Calculated results with some random noise added

2H-moly disulfide (P6₃/mmc, no. 194), Se substitutional on S paired with a Re substitutional on Mo by approximate hybrid DFT (HSE06) (remark: the donor level of Re_Mo is probably too deep) => E_b (neutral defects, > 0 is attractive) 0 eV
monoclinic zirconium(IV) oxide (P2₁/c, no. 14), Y substitutional on Zr paired with a La substitutional on Zr by approximate hybrid DFT (HSE06) => E_b (neutral defects, > 0 is attractive) 1.06 eV